# Neural-network predictions for known or invented materials

According to ML-r2SCAN+rVV10, an α-MoGe<sub>2</sub>(101)/tetragonal AlGaAs<sub>2</sub>(100) [zincblende (110)] stack (remark: this method failed a lab check) has a separation work of 1.62 J m-2.
According to ML-r2SCAN+rVV10, an orthorhombic YGe<sub>3</sub>(010)/cubic Si(110) stack, lattice match 2 (remark: this method failed a lab check) has a separation work of 2.47 J m-2.
At the ML-r2SCAN+rVV10 level, P63/mmc Ti2AlN(0001) on F-43m CdSe(110) (remark: this method failed a lab check) shows a separation work of 2.60 J m-2.
At the ML-r2SCAN+rVV10 level, a perovskite Ti<sub>3</sub>AlC(100)/bcc W(110) stack (remark: this method failed a lab check) shows a separation work of 4.62 J m-2.